Surrogate-model predictions

SiO2(001) [P41212]/orthorhombic PdS2(001) / estimated r2SCAN+rVV10 / ideal work of separation: 0.6 J/m²
Zr(0001)–HfGeO4(001) interface / estimated r2SCAN+rVV10 (remark: this method failed a lab check: a work of adhesion's change between two substrates) / ideal work of separation: 3.86 J/m²
CsCl-type YbPd(110)/hexagonal WSe2(0001) / estimated r2SCAN+rVV10 (remark: this method failed a lab check: work of separation) / ideal work of separation: 1.01 J/m²
cubic Yb(100)/cubic Mg2Si(110) / estimated r2SCAN+rVV10 (remark: this method failed a lab check: work of separation) / ideal work of separation: 1.62 J/m²
C2/m TaAs2(20-1) on Pm-3m LaPb3(100) / estimated r2SCAN+rVV10 / ideal work of separation: 1.93 J/m²
hexagonal CaIn2P2(0001)/orthorhombic BaPdS2(010) / estimated r2SCAN+rVV10 / ideal work of separation: 0.92 J/m²
hexagonal AuSn(10-10)/β-TeO3(11-20) / estimated r2SCAN+rVV10 (remark: this method failed a lab check: work of separation) / ideal work of separation: 2.5 J/m²
Fm-3m Ni(110) on Pnma PrScO3(100) / estimated r2SCAN+rVV10 (remark: this method failed a lab check: work of separation) / ideal work of separation: 1.92 J/m²
tetragonal Sr4As2O(001)/orthorhombic inverse perovskite Sr3SiO(010) / estimated r2SCAN+rVV10 / ideal work of separation: 1.12 J/m²
Au(001)–Al2SiO5(001) interface / estimated r2SCAN+rVV10 (remark: this method failed a lab check: a work of adhesion's change between two substrates) / ideal work of separation: 0.68 J/m²
P21/c NdSe2(10-2) on Fm-3m Na2Se(111) / estimated r2SCAN+rVV10 / ideal work of separation: 0.35 J/m²
Fm-3m Cu(100) on C2/m Nb2Se(100) / estimated r2SCAN+rVV10 / ideal work of separation: 2.23 J/m²
hexagonal Ru(10-10)/rhombohedral RbYS2(11-20) / estimated r2SCAN+rVV10 (remark: this method failed a lab check: work of separation) / ideal work of separation: 1.72 J/m²
delafossite PtCoO2(0001)/β-Co(110) / estimated r2SCAN+rVV10 / ideal work of separation: 5.51 J/m²
Pnma PtSi(101) on R-3m NaYS2(0001) / estimated r2SCAN+rVV10 (remark: this method failed a lab check: work of separation) / ideal work of separation: 0.68 J/m²
face-centered cubic Au(100)/cubic V3Sb(111) / estimated r2SCAN+rVV10 / ideal work of separation: 3.32 J/m²